# Machine-learning estimates for known or invented materials

Formula & Functional & Result \\
\hline
interface of Al0.0625Ga0.9375As0.5625Sb0.4375 with InAsP (68.75% P) grown on InAs0.25P0.75(001) & ML-HSE06 with spin–orbit coupling & estimated bandgap of InAs0.3125P0.6875 1.0 eV \\
interface of AlAsSb (81.25% Sb) with In0.8125Al0.0625Ga0.125As0.375P0.625 grown on InP(001) & ML-HSE06 with spin–orbit coupling & estimated bandgap of In0.8125Al0.0625Ga0.125As0.375P0.625 1.1 eV \\
interface of InAs with InSb grown on GaSb(001) & ML-HSE06 with spin–orbit coupling & estimated bandgap of InSb 0.13 eV \\
interface of In0.3125Ga0.6875As0.25Sb0.75 with In0.125Al0.75Ga0.125As0.125Sb0.875 grown on GaP0.1875Sb0.8125(001) & ML-HSE06 with spin–orbit coupling & estimated bandgap of In0.125Al0.75Ga0.125As0.125Sb0.875 1.2 eV \\
Si0.90625Ge0.09375/Si on Ge(110) & ML-HSE06 with spin–orbit coupling & estimated bandgap of Si 0.8 eV \\
Hg0.0625Zn0.6875Cd0.25Se/Zn0.6875Mg0.3125Se0.5625Te0.4375 on Hg0.4375Cd0.5625S(001) & ML-HSE06 with spin–orbit coupling & estimated bandgap of Zn0.6875Mg0.3125Se0.5625Te0.4375 2.2 eV \\
interface of AlAsP (62.5% P) with GaAsP (18.75% P) grown on In0.0625Ga0.9375As(001) & ML-HSE06 with spin–orbit coupling & estimated bandgap of GaAs0.8125P0.1875 1.4 eV \\
interface of ZnCdSe (87.5% Zn) with ZnSeTe (68.75% Te) grown on Zn0.875Cd0.125Se(001) & ML-HSE06 with spin–orbit coupling & estimated bandgap of ZnSe0.3125Te0.6875 1.8 eV \\
interface of Hg0.375Zn0.5Cd0.125Te with HgCdTe (68.75% Hg) grown on CdS0.3125Te0.6875(001) & ML-HSE06 with spin–orbit coupling & estimated bandgap of Hg0.6875Cd0.3125Te 0.18 eV \\
interface of GaSb with InAsP (18.75% P) grown on InP(001) & ML-HSE06 with spin–orbit coupling & estimated bandgap of InAs0.8125P0.1875 0.53 eV \\
interface of Mg0.0625Cd0.0625Zn0.875O with AlN grown on GaN(0001) & ML-HSE06 with spin–orbit coupling & estimated bandgap of AlN 4.8 eV \\
interface of In0.8125Ga0.1875As0.875Sb0.125 with In0.375Al0.625As0.4375Sb0.5625 grown on GaSb(001) & ML-HSE06 with spin–orbit coupling & estimated bandgap of In0.375Al0.625As0.4375Sb0.5625 1.2 eV \\
interface of Al0.0625Ga0.9375As0.1875Sb0.8125 with In0.875Ga0.125As0.875Sb0.125 grown on InP(001) & ML-HSE06 with spin–orbit coupling & estimated bandgap of In0.875Ga0.125As0.875Sb0.125 0.20 eV \\
interface of CdMgSe (37.5% Cd) with MgS grown on Cd0.375Mg0.625Se(110) & ML-HSE06 with spin–orbit coupling & estimated bandgap of MgS 3.4 eV \\
interface of HgMgS (43.75% Hg) with SiGe (25% Ge) grown on GaAs(110) & ML-HSE06 with spin–orbit coupling & estimated bandgap of Si0.75Ge0.25 0.9 eV \\
interface of GaAs with Al0.5Ga0.5As0.6875P0.3125 grown on Ge(110) & ML-HSE06 with spin–orbit coupling & estimated bandgap of Al0.5Ga0.5As0.6875P0.3125 2.0 eV \\
interface of ZnSTe (81.25% Te) with InGaAs (87.5% In) grown on Zn0.25Cd0.75Se(001) & ML-HSE06 with spin–orbit coupling & estimated bandgap of In0.875Ga0.125As 0.35 eV \\
interface of In0.125Al0.5625Ga0.3125N with In0.0625Al0.1875Ga0.75N grown on GaN(10−10) & ML-HSE06 with spin–orbit coupling & estimated bandgap of In0.0625Al0.1875Ga0.75N 3.3 eV \\
interface of AlSb with AlAsSb (81.25% Sb) grown on In0.625Al0.375As(001) & ML-HSE06 with spin–orbit coupling & estimated bandgap of AlAs0.1875Sb0.8125 1.3 eV \\
interface of AlAsP (25% P) with In0.3125Al0.5625Ga0.125P grown on GaAs(001) & ML-HSE06 with spin–orbit coupling & estimated bandgap of In0.3125Al0.5625Ga0.125P 2.1 eV \\
interface of Zn0.9375Cd0.0625S0.375Se0.625 with MgSTe (25% Te) grown on MgS(001) & ML-HSE06 with spin–orbit coupling & estimated bandgap of MgS0.75Te0.25 2.8 eV \\
Si0.78125Ge0.21875/AlAs0.5625P0.4375 on Ge(110) & ML-HSE06 with spin–orbit coupling & estimated bandgap of AlAs0.5625P0.4375 1.9 eV \\
In0.75Al0.25As0.875Sb0.125/In0.875Ga0.125P on InP(001) & ML-HSE06 with spin–orbit coupling & estimated bandgap of In0.875Ga0.125P 1.4 eV \\
In0.125Ga0.875As/In0.0625Al0.8125Ga0.125As on AlAs0.875Sb0.125(001) & ML-HSE06 with spin–orbit coupling & estimated bandgap of In0.0625Al0.8125Ga0.125As 1.9 eV \\
MgTe/Hg0.25Cd0.75Se on CdTe(001) & ML-HSE06 with spin–orbit coupling & estimated bandgap of Hg0.25Cd0.75Se 0.54 eV \\
CdS0.375Se0.5625Te0.0625/Al0.5625Ga0.4375As0.375Sb0.625 on ZnTe(001) & ML-HSE06 with spin–orbit coupling & estimated bandgap of Al0.5625Ga0.4375As0.375Sb0.625 1.2 eV \\
interface of GaAsSb (50% Sb) with In0.375Al0.625As0.4375P0.5625 grown on GaAs0.875P0.125(001) & ML-HSE06 with spin–orbit coupling & estimated bandgap of In0.375Al0.625As0.4375P0.5625 1.9 eV \\
interface of InGaAs (18.75% In) with In0.1875Al0.3125Ga0.5As grown on In0.3125Al0.6875P(001) & ML-HSE06 with spin–orbit coupling & estimated bandgap of In0.1875Al0.3125Ga0.5As 1.6 eV \\
interface of Ge with InAsP (37.5% P) grown on Si0.5Ge0.5(110) & ML-HSE06 with spin–orbit coupling & estimated bandgap of InAs0.625P0.375 0.57 eV \\
interface of In0.125Al0.3125Ga0.5625N with AlGaN (93.75% Al) grown on ZnO(0001) & ML-HSE06 with spin–orbit coupling & estimated bandgap of Al0.9375Ga0.0625N 4.5 eV \\
GaAs/Al0.125Ga0.875P on GaAs(001) & ML-HSE06 with spin–orbit coupling & estimated bandgap of Al0.125Ga0.875P 1.6 eV \\
Al0.125Ga0.875As0.375Sb0.625/In0.375Ga0.625P on GaAs(110) & ML-HSE06 with spin–orbit coupling & estimated bandgap of In0.375Ga0.625P 2.0 eV \\